Machine-learning estimates, not calculations

GeO2 [P42/mnm], N migration by the interstitial mechanism, rutile, charge +3 / ML-predicted r2SCAN / migration barrier: 1.16 eV
diamond cubic silicon [Fd-3m, #227], S on a lattice site paired with vanadium in an interstitial position / ML-estimated HSE06 (remark: shallow levels aren't counted) / trap level Et − Ev (1+/0): 0.92 eV
zircon-type hafnium silicate, (Nb_Si + Si_Hf) complex / surrogate HSE06 / association energy for (Nb_Si–Si_Hf)[1-] formed from Nb_Si[0] + Si_Hf[1-] (energy cost of separating the pair): 1.6 eV
hexagonal lanthanum oxide, (F_O + Mn_i) complex / surrogate HSE06 / association energy for (F_O–Mn_i)[1+] formed from F_O[1+] + Mn_i[0] (energy cost of separating the pair): 0.11 eV
GaAs [F-43m], Si migration by the vacancy mechanism, zinc-blende, on As's site, paired with a vacancy of As, charge +2 / ML-estimated r2SCAN / migration barrier: 2.17 eV
m-zirconia, (As_Zr + Nb_Zr) complex / estimated HSE06 / association energy for (As_Zr–Nb_Zr)[4-] formed from As_Zr[3-] + Nb_Zr[1-] (energy cost of separating the pair): -0.25 eV
4H-silicon carbide, (As_C + H_i) complex / estimated HSE06 (remark: shallow levels aren't counted) / trap level Et − Ev (2+/0): 1.21 eV
zircon (ZrSiO4), (Fe_Si + Sc_Zr) complex / estimated HSE06 / association energy for (Fe_Si–Sc_Zr)[2-] formed from Fe_Si[1-] + Sc_Zr[1-] (energy cost of separating the pair): -0.23 eV